Estimates only: a machine-learned model predicted what each named method would give, and no value below is a calculation or measurement. Some random noise has been added.

Turning to the Ti₂In₅/Si (001) interface with an extra boron atom between lattice sites (remark: an idealized interface), the surrogate r2SCAN interface segregation energy (referenced to the dopant inside the semiconductor, negative if the best interface site attracts it) amounts to about -3.9 eV.
The relaxed work of separation (impurity left on the energetically preferred surface) for the Bi (0001)-on-CoSi₂ (111) (fluorite type) interface carrying 0.43 ML of nitrogen (remark: not checked against measurements), according to surrogate r2SCAN, is 0.27 J/m2.
For the binding energy (positive if they attract) (between neutral defects) of Sc on Zn's site next to interstitial Zr in ZnTe (F-43m), surrogate HSE06 yields 0.5 eV.
The surrogate r2SCAN number for the energy of segregation (dopant at the optimal interface site minus dopant in the semiconductor) of the In₀.₈Nb₀.₂O₁.₇/Si (001) interface with one cobalt atom in an interstitial position (remark: an idealized interface; a learned potential made the glass) is about -0.7 eV.
